Rough figures, taken from calculations and perturbed at random.

Q: What is the approximate r2SCAN transition level above valence band (+4/+3) for an Y-on-Hf substitution next to a N-on-O substitution in hafnium zirconate (Pc, chemically ordered alloy) (remark: the host may rearrange around N_O–Y_Hf(+4); N_O–Y_Hf(+4) may not be converged)? A: about 0.3 eV.
Here the binding energy (positive if they attract) (Ag_Cd(-1) + H_i(+1) → Ag_Cd–H_i(0)) for a H interstitial defect next to an Ag-on-Cd substitution in zinc-blende cadmium(II) telluride (F$\bar{4}$3m) is given by approximate HSE06 as 0.8 eV.
Approximate HSE06 puts the segregation energy (from the interior of Si) for Ge on (111) Si with Zn substitution for either Ge or Si at the interface (1.95×10¹⁴/cm²) at -0.91 eV.
For a system consisting of Hf on Ga's site next to Ti on Ga's site in beta-Ga2O3 (C2/m), the approximate r2SCAN transition level above valence band (+2/+1) is about 2.28 eV.
Estimated energy relative to the main interface site (in place of Si, in the third atomic layer of Si0.75Ge0.25) for the Si/Si$_{0.75}$Ge$_{0.25}$(001) heterostructure with B replacing an interfacial Ge or Si atom (1.66×10¹⁴/cm²) (remark: the alloy is an ordered stand-in) (approximate r2SCAN): -0.01 eV.
The binding energy (positive if they attract) (Fermi level at mid-gap) that approximate HSE06 assigns to a N-on-O substitution next to an Al-on-Ge substitution in rutile germanium(IV) oxide (P4$_2$/mnm) is about -0.3 eV.
Approximate r2SCAN lowest energy found relative to the nearest pair (charge -1, 4.01 Å apart) for a Cl-on-O substitution next to a C-on-O substitution in beta-gallium sesquioxide: about 0.5 eV.
The approximate HSE06 binding energy (positive if they attract) (between neutral defects) for a S-on-O substitution next to a Mg-on-Hf substitution in baddeleyite-type hafnium(IV) oxide is 3.65 eV.
Result for a W-on-In substitution next to a Hf-on-In substitution in cubic diindium trioxide (remark: Hf_In–W_In(+4) may not be converged), approximate r2SCAN level, transition level above valence band (+4/+3): 2.06 eV.
Next is F$_\text{i}$ migration in ordered zinc-blende SiGe (+1 charge state) (remark: At the lowest form or the saddle a carrier is only weakly bound, and spreads over much of the supercell), where approximate r2SCAN puts the migration barrier (in all three dimensions) at about 0.88 eV.
Q: What is the approximate r2SCAN+rVV10 work of separation for body-centered cubic W(110) covered by monoclinic Ni$_5$Ge$_3$(110)? A: about 3.95 J/m².
In this work, the upper bound on the migration barrier (within the (0 1 0) plane) for In$_\text{i}$ migration in polar orthorhombic hafnium(IV) oxide (+3 charge state) (remark: r2SCAN's barrier changed by +0.53 eV from the smaller supercell to the larger, so it may not be converged in the cell's size) at the approximate r2SCAN level is 2.39 eV.
When a vacancy on the O sublattice next to an Al-on-Ge substitution in argutite (germanium(IV) oxide) is treated with approximate HSE06, the transition level above valence band (+1/-1) is 3.31 eV.
